Co₂Se₃ (space group R-3c) by ML-BEEF-vdW -> estimated band gap 0.00 eV
MoZn₂MgO₆ (space group R-3) by ML-r2SCAN+U -> formation energy -2.04 eV per atom
CoZrSi₂(110) surface (space group I4mm) by ML-RPBE -> adsorption energy of H by RPBE -0.42 eV
Zr solute in Ru at 750 K by ML-DFT-r2SCAN -> free energy of segregation to grain boundaries -0.62 eV
Al31RuO48 (space group R3) by ML-DFT-HSE06 -> estimated band gap 2.79 eV
PdGaGeIrTe2 (space group P21/c) by ML-r2SCAN+rVV10 (remark: without LO-TO splitting) -> highest zone-center phonon frequency 263 cm⁻¹
Ni3Pb on amorphous HfSiO4 by ML-DFT-r2SCAN (remark: a learned potential made the glass; this method failed a lab check) -> effective work function 4.39 eV
Ba4AgAuO6 (space group Cmcm), Ba on Au's site, in the growth that favours it most by ML-r2SCAN with HSE06 band edges (remark: further charges may be stable) -> formation energy with Fermi level in mid gap 2.90 eV